Predictions of a model fitted to DFT for possibly hypothetical materials

ML-r2SCAN + spin-orbit coupling run on ScSbS3 (C2/c) finished: conduction spin splitting = 0.0 meV
ML-r2SCAN + spin-orbit coupling run on Cs2NiZn2O4 (#12) finished: conduction spin splitting = 0.0 meV
ML-r2SCAN + spin-orbit coupling run on Cs2MgHf2Se6 (#12) finished: conduction spin splitting = 0.0 meV
ML-r2SCAN + spin-orbit coupling run on K2MgPt2O6 (#12) finished: conduction spin splitting = 0.0 meV
ML-r2SCAN + spin-orbit coupling run on Cs2Ni(PO4)(OH) (#14) finished: conduction spin splitting = 0.0 meV
ML-r2SCAN + spin-orbit coupling run on TaNb2O7F (Cmmm) finished: conduction spin splitting = 0.0 meV
ML-r2SCAN + spin-orbit coupling run on Ga5Si2As5Te4 (#19) finished: conduction spin splitting = 0.3 meV
ML-r2SCAN + spin-orbit coupling run on Li3YIn2Br10 (Fdd2) finished: conduction spin splitting = 0.3 meV